Estimates, from a fitted model

Columns: ML-estimated enthalpy of formation [eV per atom]; ML-estimated Debye temperature Θ_D [K]; ML-estimated thermal conductivity [W m⁻¹ K⁻¹]; ML-estimated Young's modulus [GPa]; ML-estimated maximum zone-centre phonon frequency [cm⁻¹]
Be2MnO4 -2.56, 815, 10.3, 270, 885
P4Au -0.09, 311, 5.8, 90, 518
ZrSn -0.69, 294, 13.5, 140, 223
Ni4C 0.02, 392, 25.2, 190, 688
Se0.96Te0.04 (P3_121) 0.01, 155, 1.14, 28, 240
Na3GaN2 (Ia-3) -0.32, 440, 4.60, 90, 585
Tl5VO5 -1.28, 133, 0.79, 23, 724
K2FeSe2 -1.07, 188, 1.51, 27, 268
K2GdBr5 -2.12, 151, 0.78, 20, 187
La5Hg3 -0.44, 140, 7.2, 47, 111
Ni0.92Co2.07S3.98Se0.02 (Fd-3m) -0.52, 399, 5.3, 130, 384
ScSbO4 (P2/c) -2.67, 595, 21.5, 240, 785
Ba2Mn3Sb2S2 -1.12, 221, 1.66, 61, 270
GaAlZn2 -0.07, 291, 78, 77, 258
Cu3AuSe2 -0.16, 182, 0.65, 49, 240
Zr0.96Mg0.04H1.96 -0.57, 396, 24.7, 80, 1383
ZnH6SO7 -1.32, 390, 1.20, 43, 3542
Cr1.96Se2.88S0.12 -0.71, 286, 2.42, 90, 306
ZrCo5 (F-43m) -0.21, 390, 18.1, 190, 318
TlPO2F2 (Cmcm) -2.33, 194, 0.86, 27, 1082
LuAlNi4 -0.54, 373, 22.7, 190, 367
CsFeO2 -1.79, 283, 3.13, 64, 708
TbYO3 -3.89, 446, 3.12, 190, 615
Cs3Zn22 -0.10, 260, 21.9, 74, 216